Estimated by a model fitted to DFT

Task: estimate the surrogate r2SCAN+rVV10 result for CoGa3(001) covered by AlB2(10-11).
Answer: work of separation (WoS) 2.87 J/m2

Task: estimate the surrogate r2SCAN+rVV10 result for Pnma Co2Si(001) on Fddd TiSi2(111).
Answer: work of separation (WoS) 3.82 J/m2

Q: What does surrogate r2SCAN+rVV10 give for Cu(001)/rutile-structured GeO2(110) (remark: this method failed a lab check: a work of adhesion's change between two substrates)?
A: The interfacial cleavage energy is 1.48 J/m2.

Task: estimate the surrogate r2SCAN+rVV10 result for ScPdSb(110) covered by KBr(110).
Answer: work of separation (WoS) 0.89 J/m2

Task: estimate the surrogate r2SCAN+rVV10 result for Ba(110)/B-ended MgB2(0001) (remark: this method has passed no lab check, and failed one on pairs that react).
Answer: interfacial cleavage energy 2.95 J/m2

Q: What does surrogate r2SCAN+rVV10 give for BaMg2As2(10-11) covered by TaB(111) (remark: this method failed a lab check: work of separation)?
A: The work of separation (WoS) is 1.7 J/m2.

Task: estimate the surrogate r2SCAN+rVV10 result for R-3 ZnGeO3(0001) on P42/mbc SeO2(100).
Answer: work of separation (WoS) 0.43 J/m2

Q: What does surrogate r2SCAN+rVV10 give for Ti2O(01-11) covered by ThTe(110)?
A: The work of separation (WoS) is 2.07 J/m2.

Task: estimate the surrogate r2SCAN+rVV10 result for Ag2BaSnS4(001) covered by NbTe4(100) (remark: this method failed a lab check: work of separation).
Answer: work of separation (WoS) 0.44 J/m2

Q: What does surrogate r2SCAN+rVV10 give for BiOBr(001) covered by Cs(100) (remark: this method failed a lab check: work of separation)?
A: The work of separation (WoS) is 0.71 J/m2.

Task: estimate the surrogate r2SCAN+rVV10 result for P21/m Ir4Si5(10-1) on C2/m Nb6C5(110).
Answer: work of separation (WoS) 3.51 J/m2

Task: estimate the surrogate r2SCAN+rVV10 result for I4/mcm W2B(101) on P63mc InN(10-10) (remark: this method failed a lab check: work of separation).
Answer: work of separation (WoS) 3.2 J/m2

Q: What does surrogate r2SCAN+rVV10 give for Pd(001) on ZnTiO3(0001) (ilmenite structure) (remark: this method failed a lab check: a work of adhesion's change between two substrates)?
A: The interfacial cleavage energy is 1.26 J/m2.

Q: What does surrogate r2SCAN+rVV10 give for Mo2GaC(10-12) covered by PtCoO2(11-20)?
A: The work of separation (WoS) is 2.82 J/m2.

Task: estimate the surrogate r2SCAN+rVV10 result for Ir(001)/PtSi(011) (remark: this method has passed no lab check, and failed one on pairs that react).
Answer: interfacial cleavage energy 4.39 J/m2

Task: estimate the surrogate r2SCAN+rVV10 result for Al(111) covered by LiPd(10-11).
Answer: work of separation (WoS) 2.87 J/m2

Q: What does surrogate r2SCAN+rVV10 give for SnF4(001) covered by cubic GaN(100)?
A: The work of separation (WoS) is 0.86 J/m2.

Q: What does surrogate r2SCAN+rVV10 give for I4/mmm Pt2Si(100) on Ia-3 La2O3(110) (remark: this method failed a lab check: work of separation)?
A: The work of separation (WoS) is 1.43 J/m2.

Q: What does surrogate r2SCAN+rVV10 give for Ni3S2(01-12) covered by CoGe2(111)?
A: The work of separation (WoS) is 2.38 J/m2.

Task: estimate the surrogate r2SCAN+rVV10 result for Li2AgSb(110) covered by Y6WO12(01-12).
Answer: work of separation (WoS) 1.14 J/m2

Task: estimate the surrogate r2SCAN+rVV10 result for C2/c NdB3O6(10-1) on P4/nmm LaOF(001).
Answer: work of separation (WoS) 1.12 J/m2

Task: estimate the surrogate r2SCAN+rVV10 result for PrOCl(001) covered by Cr3Si(100) (remark: this method failed a lab check: work of separation).
Answer: work of separation (WoS) 0.68 J/m2

Q: What does surrogate r2SCAN+rVV10 give for Si(110) covered by SrTiO3(100)?
A: The work of separation (WoS) is 1.48 J/m2.

Task: estimate the surrogate r2SCAN+rVV10 result for Ta6S(10-1) covered by CoPt(100).
Answer: work of separation (WoS) 4.54 J/m2

Q: What does surrogate r2SCAN+rVV10 give for F-43m CdTe(111)A on I4122 CdAs2(100)?
A: The work of separation (WoS) is 0.75 J/m2.

Task: estimate the surrogate r2SCAN+rVV10 result for P4/mbm V3B2(100) on Pbca ZnAs(001) (remark: this method failed a lab check: work of separation).
Answer: work of separation (WoS) 2.81 J/m2

Q: What does surrogate r2SCAN+rVV10 give for Immm RbO(001) on I-42m Cu2HgSiTe4(110)?
A: The work of separation (WoS) is 0.47 J/m2.

Q: What does surrogate r2SCAN+rVV10 give for AgGaSe2(101) covered by CrO2(110) (remark: this method failed a lab check: work of separation)?
A: The work of separation (WoS) is 1.07 J/m2.

Task: estimate the surrogate r2SCAN+rVV10 result for Fm-3m CoSi2(110) on Fm-3m TbAs(100).
Answer: work of separation (WoS) 1.64 J/m2

Task: estimate the surrogate r2SCAN+rVV10 result for Ta3S2(010) covered by Dy(0001).
Answer: work of separation (WoS) 2.11 J/m2

Q: What does surrogate r2SCAN+rVV10 give for SrHg(111) covered by LaRu2(111)?
A: The work of separation (WoS) is 2.02 J/m2.

Task: estimate the surrogate r2SCAN+rVV10 result for BP(110) covered by Ba2MgWO6(110).
Answer: work of separation (WoS) 1.32 J/m2